Surrogate-model predictions (not calculations).

crystal, space group, theory, remark, estimated band gap [eV]
Sc3Co2Ga9, Immm, ML-r²SCAN, -, 0.00
SrPt2InGe, P2_1/m, ML-r²SCAN, -, 0.00
SrAg2F4, C2/m, ML-r2SCAN+U, -, 2.01
Sr(IO3)2, P21, ML-r2SCAN+rVV10, -, 4.12
CsCu3TaSe4, P21/m, ML-r²SCAN, -, 0.00
Hf3Sc6Zn24GaNi7, C2/m, ML-r²SCAN, -, 0.00
CaHo4S4, Aem2, ML-r²SCAN, 4f levels left out, 0.00
MnNb3N4, Pm-3m, ML-GGA-PBEsol, -, 0.00